# Values estimated by a neural network for possibly hypothetical materials (not simulated directly)

At the ML-r2SCAN+rVV10 level, KY12In2Bi6 [Imm2, #44] shows a ν of 0.26.